The numbers that follow are not calculations or measurements: all are machine-learned estimates of what the specified method would give. Some random noise has been added.

What does ML-r2SCAN+rVV10 give for the work of separation after relaxation of Sn(100) bonded to B-type pentoxide-type Ta2O5(100) with Si at 6.6 atoms per nm² in between (remark: this method failed a lab check: a work of adhesion's change between two substrates)? 0.7 J/m2.
The short answer is that the ML-HSE06 pairwise binding energy for a single Ru interstitial with a single vanadium atom replacing Ge as its nearest neighbour in germanium (remark: all defects neutral) is 1.7 eV.
Our ML-r2SCAN+rVV10 estimate of the work of separation (relaxed, with the impurity staying on whichever surface gives the lower energy) for Mo(110) bonded to SiO2(0001) (quartz structure) with 9.7 atoms/nm² of B in between (remark: this method failed a lab check: a work of adhesion's change between two substrates) is 0.45 J/m2.
Entry for the Sc interstitial in the interfacial region of ZrCr2 (relaxed from COD 1524738)/Si(001) (remark: an idealized interface): ML-r2SCAN interfacial segregation energy (energy at the preferred interface site, taking the semiconductor interior as zero) = -2.4 eV.
